Surrogate-model predictions for known or invented materials.

## Sn₄PtPdLa₂ (space group Pm)
ML-r²SCAN results
ρ0λ along the best axis: 17.0 ×10⁻¹⁶ Ω m²